These calculated values have been blurred a little, so none is exact

monoclinic HfO2, Ba-on-Hf substitution adjacent to Sn occupying one Hf site by approximate HSE06 (remark: the host may rearrange around Ba_Hf–Sn_Hf(0)) → ε(0/-1) above the valence band maximum 1.63 eV